Estimates, from a fitted model

# ML-estimated volume per atom [Å³]; ML-estimated hardness [HV]; ML-estimated melting point [K]
Si11Sc6O3 15.93 887 1600
Si5H4IBrN2 19.55 232 680
Cd₃S₃O₁₀ 13.13 278 1100
LiNdF₄ (lithium neodymium fluoride) 12.46 257 1100
Zr-Al-Cu compound ZrAlCu₂ 14.94 503 1500
LiPH2S4 19.17 156 560
Ba3SmTa2O9 15.25 798 2400
TmRb₃Ge₂O₇ 17.42 417 1500